Machine-learning estimates for known or invented materials:

Sr<sub>13</sub>YCuSb<sub>6</sub>Te<sub>6</sub> [Pnma, #62] (temperature: 300) was studied in ML-r²SCAN+rVV10, where its mean lattice thermal conductivity with one isotope of each element at 300 K by the Boltzmann equation in r2SCAN equals 1.55 W/(m K). MgAl<sub>2</sub>Ga<sub>3</sub>Cu<sub>2</sub>Ru [P-3m1, #164] was studied in ML-DFT (r2SCAN), where its formation energy equals -0.25 eV per atom. ordered In<sub>0.75</sub>Ga<sub>0.25</sub>P [P-43m, #215] was studied in ML-r²SCAN+rVV10, where its shear modulus equals 38.5 GPa. R-3m Sb<sub>2</sub>Te<sub>3</sub>(0001) with a Cmc2<sub>1</sub> Zn<sub>2</sub>PN<sub>3</sub>(100) overlayer was studied in ML-r²SCAN+rVV10 (remark: this method failed a lab check), where its work of separation equals 0.43 J/m². Within ML-r²SCAN+rVV10, RaYPa<sub>3</sub>Te<sub>2</sub>F<sub>16</sub> [P2<sub>1</sub>, #4] is found to have a shear modulus of 26.1 GPa. Within ML-DFT (r2SCAN), the (025) facet of SrFe<sub>4</sub>O<sub>6</sub> [Cmcm, #63] is found to have a surface energy of 0.93 J/m². Substitutional Si on the Ga site in CaGaO(BO<sub>3</sub>) [Ccc2, #37] was studied in ML-r²SCAN with HSE06 band edges (remark: further charges may be stable), where its transition level above valence band (0/-1) equals 5.37 eV. Y<sub>22</sub>AgS<sub>15</sub>N<sub>7</sub>O<sub>8</sub> [R3, #146] was studied in ML-DFT (r2SCAN), where its shear modulus equals 51 GPa.